Learned estimates of DFT results (not first-principles results).

ML-HSE06 gives a (0001)-oriented surface of dolomite-type CaSnB$_{2}$O$_{6}$ (from the bulk band edges) an ionization potential of 5.8 eV. ML-r2SCAN gives a (001)-oriented surface of GdNSe (#62) (from the bulk band edges) an ionization potential of 5.4 eV. ML-HSE06 predicts that the (10-1) surface of Al2Si2O7 (C2/m) (from the bulk band edges) has an ionization potential of 9.2 eV. ML-HSE06 predicts that the (011) surface of C40H24S2 (P-1) (from the bulk band edges) has an ionization potential of 5.2 eV. ML-HSE06 predicts that a (103)-oriented surface of RhAgSiS$_{4}$ (#74) (from the bulk band edges) has an ionization potential of 6.1 eV. ML-HSE06 predicts that a (110)-oriented surface of CdZnTe$_{2}$ (#26) (from the bulk band edges) has an ionization potential of 5.7 eV. ML-r2SCAN gives a (011)-oriented surface of Cs$_{2}$BiMoO$_{8}$P (#73) (from the bulk band edges) an ionization potential of 5.4 eV. ML-r2SCAN gives a (010)-oriented surface of potassium zinc orthophosphate (KZnPO$_{4}$) (#33) (from the bulk band edges) an ionization potential of 6.5 eV. ML-HSE06 predicts that a (010)-oriented surface of V$_{4}$SrO$_{10}$ (#2) (from the bulk band edges) has an ionization potential of 6.9 eV. ML-r2SCAN+rVV10 gives a (101)-oriented surface of distrontium silicate (Sr$_{2}$SiO$_{4}$) (#62) (from the bulk band edges) an ionization potential of 4.5 eV. ML-HSE06 gives a (0001)-oriented surface of Si$_{2}$TeO$_{7}$ (#163) (from the bulk band edges) an ionization potential of 10.2 eV. ML-HSE06 gives the (10-12) surface of AgMgScF6 (P-31c) (from the bulk band edges) an ionization potential of 8.0 eV.